{"formula": "tetragonal Sc₂Ru₅AlGe₂(101) slab", "sg": "P4/mbm", "xc": "ML-r²SCAN", "DFT-r2SCAN NH₃ adsorption energy [eV]": -1.2}
{"formula": "crystalline Mo₃VC₄/ZrO₂ interface", "xc": "ML-r²SCAN", "remark": "a learned potential made the glass; this method failed a lab check", "metal gate effective work function [eV]": 4.2}